Machine-learning estimates, not calculations

| crystal | case | theory | result |
|---|---|---|---|
| GaN | Be–H complex (Be_Ga–H_i) | ML-estimated HSE06 hybrid DFT | E_bind for Be_Ga⁻¹ + H_i⁺¹ → (Be_Ga-H_i)⁰ (positive if bound) 1.64 eV |
| AlN | K–Li complex (K_Al–Li_Al) | ML-estimated HSE06 hybrid DFT | E_bind for K_Al⁰ + Li_Al⁰ → (K_Al-Li_Al)⁰ (positive if bound) 2.19 eV |